crystal, symmetry, case, functional, remark, result
largely disordered La on amorphous Al2O3, -, -, ML-DFT (r2SCAN), a learned potential made the glass; this method failed a lab check, effective work function 3.36 eV
monolayer WS2/Nb(110), -, -, ML-r²SCAN+rVV10, -, rigid work of separation 1.78 J m-2
Fe(110) on a MgSiN2(010) substrate, -, -, ML-r²SCAN+rVV10 with HSE06 band edges, -, Schottky barrier to the conduction band 2.69 eV
PrRhSi (praseodymium rhodium silicide), I4_1md, "Rh_Si + Si_Rh antisite pair, charge: 0", ML-DFT (r2SCAN), -, swap energy ΔE_swap for two nearby atoms 1.46 eV
Nb3Sb(NO4)6, R3, -, ML-DFT (r2SCAN), -, electron effective mass m* 7.8 m₀
Sr2CdZrS5 (strontium cadmium zirconium sulfide), Cmc2_1, -, ML-DFT (r2SCAN), without LO-TO splitting, ω_max(Γ) 356 cm-1
SiGe(110) covered by TiB2(0001), -, -, ML-r²SCAN+rVV10, this method failed a lab check, work of separation (WoS) 4.16 J m-2
Hf6La6Ge3B15C2, R-3m, -, ML-DFT (r2SCAN), -, heat of formation -0.78 eV/atom
Ca3ZnO4 (calcium zinc oxide), Cm, -, ML-DFT (r2SCAN), -, direction-averaged coefficient of linear thermal expansion (CLTE) at room temperature 6.9 ×10⁻⁶ K⁻¹
ordered Ba0.75Sr0.25O, Cmmm, lanthanum substituting for strontium (LaSr), ML-hybrid DFT (HSE06), further charges may be stable, (+1/0) charge transition level above the VBM 3.42 eV
CaMg3NiO5 (calcium magnesium nickel oxide), P-1, -, ML-r²SCAN+rVV10, -, predicted band gap Eg 3.05 eV
Sn, I4_1/amd, dilute Sc impurity, ML-DFT (r2SCAN), -, solution energy relative to the elemental solute -0.62 eV